Surrogate-model predictions

compound; space group; case; theory; result
h-BN; P63/mmc; Al on B's site next to Li on B's site; surrogate hybrid DFT (HSE06); binding energy of the complex (energy cost of separating the pair) for neutral defects 1.2 eV
cubic CaF2; -; Ni–Y defect pair (Ni_Ca–Y_Ca); estimated hybrid DFT (HSE06); binding energy of the complex (energy cost of separating the pair) for Ni_Ca[2-] + Y_Ca[0] -> (Ni_Ca–Y_Ca)[2-] 0.71 eV
baddeleyite-type HfO2; -; Re–F defect pair (Re_Hf–F_i); ML-predicted hybrid DFT (HSE06); binding energy of the complex (energy cost of separating the pair) for Re_Hf[2-] + F_i[-] -> (Re_Hf–F_i)[3-] -0.22 eV
monoclinic Ga2O3; -; C–Sb defect pair (C_O–Sb_Ga); surrogate hybrid DFT (HSE06); binding energy of the complex (energy cost of separating the pair) for neutral defects 2.03 eV
Cu2O; Pn-3m; Ga on Cu's site next to interstitial Co; estimated hybrid DFT (HSE06); binding energy of the complex (energy cost of separating the pair) for Ga_Cu[0] + Co_i[+] -> (Ga_Cu–Co_i)[+] 0.3 eV
hexagonal La2O3; P-3m1; Zr on La's site next to interstitial Ni; estimated hybrid DFT (HSE06); binding energy of the complex (energy cost of separating the pair) for Zr_La[+] + Ni_i[0] -> (Zr_La–Ni_i)[+] 0.53 eV
GaAs; -; C–Mg defect pair (C_As–Mg_Ga); ML-predicted hybrid DFT (HSE06); binding energy of the complex (energy cost of separating the pair) for neutral defects -0.15 eV
alpha-quartz SiO2; P3221; Al on Si's site next to Ga on O's site; ML-estimated hybrid DFT (HSE06); binding energy of the complex (energy cost of separating the pair) for Al_Si[-] + Ga_O[+] -> (Al_Si–Ga_O)[0] 1.74 eV
theta-Al2O3; C2/m; Cl on O's site next to W on Al's site; surrogate hybrid DFT (HSE06); binding energy of the complex (energy cost of separating the pair) for neutral defects 2.01 eV
wurtzite ZnO; P63mc; Be on Zn's site next to Cu on Zn's site; ML-hybrid DFT (HSE06); binding energy of the complex (energy cost of separating the pair) for Be_Zn[0] + Cu_Zn[0] -> (Be_Zn–Cu_Zn)[0] 0.12 eV
α-quartz GeO2; -; Hf–Ti defect pair (Hf_Ge–Ti_Ge); estimated hybrid DFT (HSE06); binding energy of the complex (energy cost of separating the pair) for Hf_Ge[0] + Ti_Ge[+] -> (Hf_Ge–Ti_Ge)[+] 0.39 eV
baddeleyite (ZrO2); -; Fe–vacancy defect pair (Fe_Zr–Vac_O); surrogate hybrid DFT (HSE06); binding energy of the complex (energy cost of separating the pair) for Fe_Zr[+] + Vac_O[2+] -> (Fe_Zr–Vac_O)[3+] -0.02 eV
InP; -; Cl–S defect pair (Cl_P–S_P); estimated hybrid DFT (HSE06); binding energy of the complex (energy cost of separating the pair) for n-type limit, E_F = E_c 0.22 eV
HfSiO4; I41/amd; Be on Si's site next to Si on Hf's site; surrogate hybrid DFT (HSE06); binding energy of the complex (energy cost of separating the pair) for neutral defects 1.29 eV
4H-SiC; P63mc; O on C's site next to Pt on C's site; ML-hybrid DFT (HSE06); binding energy of the complex (energy cost of separating the pair) for O_C[0] + Pt_C[-] -> (O_C–Pt_C)[-] 1.67 eV
cubic Y2O3; -; Be–Ca defect pair (Be_Y–Ca_Y); ML-estimated hybrid DFT (HSE06); binding energy of the complex (energy cost of separating the pair) for Be_Y[+] + Ca_Y[-] -> (Be_Y–Ca_Y)[0] 0.77 eV